Machine-learning estimates, not calculations

* MnAl(201)/CaF2(110) junction: ML-predicted r2SCAN+rVV10 (remark: this method failed a lab check: work of separation) work of separation 0.83 J/m²
* YbIn(100)/Be(10-10) junction: ML-predicted r2SCAN+rVV10 work of separation 2.67 J/m²
* KCl(100)/KGa3(112) junction: ML-predicted r2SCAN+rVV10 work of separation 0.31 J/m²
* P63/mcm Ta5N6(0001) on Pm-3m PrHg(100): ML-predicted r2SCAN+rVV10 work of separation 2.97 J/m²
* P63/mcm Zr5Al3C(0001) on P6/mmm ThNi2(0001): ML-predicted r2SCAN+rVV10 work of separation 4.26 J/m²
* Hf(0001) on an OsB2(110) (ruthenium diboride type) substrate: ML-predicted r2SCAN+rVV10 (remark: this method has passed no lab check, and failed one on pairs that react) work of separation 5.28 J/m²
* Fm-3m HfO2(110) on Fm-3m Li2Se(110): ML-predicted r2SCAN+rVV10 work of separation 1.25 J/m²
* Na(110)/Mg2Ge(110) junction: ML-predicted r2SCAN+rVV10 (remark: this method failed a lab check: work of separation) work of separation 0.77 J/m²
* Ru(10-10)/BeAl2O4(100) junction: ML-predicted r2SCAN+rVV10 (remark: this method failed a lab check: work of separation) work of separation 2.58 J/m²
* P6/mmm LaGa2(0001) on Pm-3m NdZn(110): ML-predicted r2SCAN+rVV10 work of separation 2.35 J/m²
* Sb(0001) on a LaAlO3(11−20) (rhombohedral perovskite type) substrate: ML-predicted r2SCAN+rVV10 (remark: this method failed a lab check: a work of adhesion's change between two substrates) work of separation 0.38 J/m²
* tetragonal ZrO2(001)/BaSrTi2O6(110) [perovskite (100)] junction: ML-predicted r2SCAN+rVV10 work of separation 1.46 J/m²
* YCo5(10-10)/ScAl3(111) junction: ML-predicted r2SCAN+rVV10 work of separation 3.92 J/m²
* MgTe2(110)/ferroelectric orthorhombic HfO2(110) junction: ML-predicted r2SCAN+rVV10 work of separation 1.17 J/m²
* Ba2ZnAs2(110)/CaWO4(112) junction: ML-predicted r2SCAN+rVV10 work of separation 0.58 J/m²
* hexagonal MoTe2(0001)/SrNiF6(11-20) junction: ML-predicted r2SCAN+rVV10 work of separation 0.6 J/m²
* R-3m Pt3Te4(0001) on P6/mmm MgB2(10-10): ML-predicted r2SCAN+rVV10 work of separation 1.35 J/m²
* Al3Sc(111) on an Al-terminated Nb2AlC(0001) (211 MAX type) substrate: ML-predicted r2SCAN+rVV10 (remark: this method has passed no lab check, and failed one on pairs that react) work of separation 2.59 J/m²
* Hf(0001)/PbS(111) junction: ML-predicted r2SCAN+rVV10 (remark: this method failed a lab check: work of separation) work of separation 2.75 J/m²
* Ti3Al(0001)/ZnGeO3(0001) junction: ML-predicted r2SCAN+rVV10 (remark: this method failed a lab check: work of separation) work of separation 2.11 J/m²
* tetragonal HfO2(100)/RbSmO2(10-14) junction: ML-predicted r2SCAN+rVV10 work of separation 1.66 J/m²
* Bi2Ru2O7(111)/BaSnF6(11-20) junction: ML-predicted r2SCAN+rVV10 (remark: this method failed a lab check: work of separation) work of separation 0.69 J/m²
* FeCo(110)/Ca3WO6(10-1) junction: ML-predicted r2SCAN+rVV10 (remark: this method failed a lab check: work of separation) work of separation 1.69 J/m²
* Cs2PtCl6(111)/Sr2NI(0001) junction: ML-predicted r2SCAN+rVV10 work of separation 0.14 J/m²